Surrogate-model predictions

Calculations on a selenium–tellurium defect pair (SeP–TeP) in zinc-blende GaP with surrogate HSE yield a pairing energy (neutral pair from neutral constituents, > 0 is attractive) of -0.37 eV.
Calculations on O on Si's site next to Sb on Si's site in diamond cubic Si (Fd-3m) with ML-predicted HSE yield a pairing energy (neutral pair from neutral constituents, > 0 is attractive) of 1.58 eV.
With estimated HSE, we obtain for an iron–gallium defect pair (FeAl–GaO) in sapphire (Al2O3) a pairing energy (Fe_Al[0] + Ga_O[-] ⇌ (Fe_Al–Ga_O)[-], > 0 is attractive) of 1.66 eV.
With ML-predicted HSE, we obtain for a tin–tellurium defect pair (SnGa–TeO) in ZnGaInO4 (P2/m) (an ordered alloy) a pairing energy (n-type limit, EF = Ec, > 0 is attractive) of -0.06 eV.
Calculations on O on Si's site next to Sn on C's site in 4H-SiC (P63mc) with estimated HSE yield a pairing energy (neutral pair from neutral constituents, > 0 is attractive) of 2.62 eV.
Calculations on a vacancy of Hf next to interstitial Cr in monoclinic HfO2 (P21/c) with ML-estimated HSE yield a pairing energy (V_Hf[4-] + Cr_i[3+] ⇌ (V_Hf–Cr_i)[-], > 0 is attractive) of 5.46 eV.
Calculations on a beryllium–nickel defect pair (Be_i–Ni_i) in wurtzite GaN (P63mc) with ML-predicted HSE yield a pairing energy (neutral pair from neutral constituents, > 0 is attractive) of 0.67 eV.
With estimated HSE, we obtain for a beryllium–sulfur defect pair (BeHf–SO) in ZrHfO4 (Pc) (an ordered alloy) a pairing energy (Be_Hf[2-] + S_O[2+] ⇌ (Be_Hf–S_O)[0], > 0 is attractive) of 2.71 eV.
With surrogate HSE, we obtain for a phosphorus–fluorine defect pair (P_O–F_i) in bixbyite In2O3 a pairing energy (P_O[5+] + F_i[-] ⇌ (P_O–F_i)[4+], > 0 is attractive) of 1.84 eV.
Calculations on Re on Si's site next to Sn on Si's site in alpha-quartz SiO2 (P3221) with ML-predicted HSE yield a pairing energy (Re_Si[3+] + Sn_Si[0] ⇌ (Re_Si–Sn_Si)[3+], > 0 is attractive) of -0.19 eV.
Calculations on a nitrogen–beryllium defect pair (N_Ge–Be_i) in zinc-blende SiGe (F-43m) (an ordered alloy) with ML-predicted HSE yield a pairing energy (neutral pair from neutral constituents, > 0 is attractive) of 1.46 eV.
Calculations on an iron–nitrogen defect pair (Fe_i–N_i) in zincite (ZnO) with ML-predicted HSE yield a pairing energy (neutral pair from neutral constituents, > 0 is attractive) of 2.02 eV.